Surrogate-model predictions

[ML-HSE06] cubic InP (F-43m), Sr_In-V_P complex: equilibrium binding energy at mid-gap = 1.06 eV
[ML-HSE06] germanium, Sn on the Ge site paired with an extra, interstitial N atom: complex binding energy for total charge 0 = 0.2 eV
[ML-predicted HSE06] CuAu-I ordered InGaAs2, lithium on the gallium site paired with scandium substituting for indium, an ordered alloy: binding energy (positive if they attract) (Li_Ga(-2) + Sc_In(0) → Li_Ga–Sc_In(-2)) = -0.05 eV
[ML-estimated HSE06] rutile TiO2, As_O-P_Ti complex: neutral-state association energy = 2.06 eV
[ML-HSE06] InGaZnO4 (P2/m), nearest-neighbor pair of phosphorus in place of one zinc atom and hafnium on the indium site, an ordered alloy (remark: shallow levels aren't counted): transition level above valence band (+4/+2) = 2.07 eV
[surrogate HSE06] orthorhombic Si2N2O, Ag_Si substitutional defect next to Cl at a site normally held by O: binding energy (positive if they attract) (Ag_Si(-3) + Cl_O(-1) → Ag_Si–Cl_O(-4)) = -0.18 eV
[ML-estimated r2SCAN] MgO (Fm-3m), Cu migration by the interstitial mechanism, rock-salt, charge 0: migration barrier = 0.24 eV
[ML-HSE06] zinc-blende AlAs, complex of one Ag atom in place of a host Al atom and the Li_Al substitutional defect at nearest-neighbour separation: binding energy (positive if they attract) (Ag_Al(-2) + Li_Al(-2) → Ag_Al–Li_Al(-4)) = -1.3 eV
[ML-predicted HSE06] 4H-SiC, B_Si-N_i complex (remark: shallow levels aren't counted): -1/-2 ionization level above the VBM = 2.83 eV
[ML-estimated HSE06] bixbyite In2O3, single Ca atom replacing In as a nearest neighbour of an extra C atom between lattice sites (remark: shallow levels aren't counted): transition level below conduction band (+3/+1) = 0.24 eV
[estimated HSE06] cubic BN, single In atom replacing B adjacent to K occupying one B site: neutral-state association energy = 0.98 eV
[ML-estimated HSE06] β-Si3N4 (P63/m), extra K atom between lattice sites with a single Sr atom replacing Si as its nearest neighbour: fixed-charge binding energy (q = 0) = 1.29 eV
[surrogate HSE06] fluorite CaF2, B occupying one Ca site next to Ga occupying one F site (remark: shallow levels aren't counted): +3/+1 charge-state transition energy above the VBM = 4.26 eV
[surrogate HSE06 hybrid DFT] diamond cubic Si (Fd-3m), vanadium (V, which isn't a vacancy) on Si's site next to interstitial Be (remark: shallow levels aren't counted): (0/-1) charge transition level above the VBM = 1.1 eV
[ML-estimated r2SCAN] AlN (P63mc), C(i)^+4, wurtzite: activation energy for migration = 1.92 eV
[surrogate HSE06] litharge-type SnO, Fe interstitial paired with an extra, interstitial Li atom: neutral complex dissociation energy = 0.21 eV
[surrogate HSE06] wurtzite ZnO (P63mc), complex of the Cl-on-O substitution and the Be_i defect at nearest-neighbour separation: binding energy with the Fermi level at the valence band's top = -1.07 eV
[estimated HSE06] rutile GeO2, vacancy of O next to interstitial Cu (remark: shallow levels aren't counted): transition level above valence band (+4/+3) = 0.79 eV
[ML-HSE06] polar orthorhombic HfO2, La replacing a Hf atom paired with a Ni atom at an interstitial site: binding energy in the neutral charge state = 2.98 eV
[estimated HSE06] SrTiO3, diffusing Nb interstitials carrying total charge +3, tetragonal: migration barrier = 1.71 eV
[surrogate r2SCAN] zircon, ZrSiO4, Hf on interstitial sites in charge state +2: migration barrier = 0.52 eV
[ML-HSE06] SiGe, ordered as zinc blende (the real alloy is random), first-neighbour pair formed by Fe on the Ge sublattice and the B-on-Si substitution: neutral-state association energy = 0.68 eV
[estimated r2SCAN] fluorite-type CoSi2, C on the Si site paired with a Si vacancy: migration barrier = 1.86 eV
[surrogate HSE06] monoclinic ZrO2 (P21/c), substitutional Te on the O site with the Cl_i defect as its nearest neighbour: equilibrium binding energy at mid-gap = 0.6 eV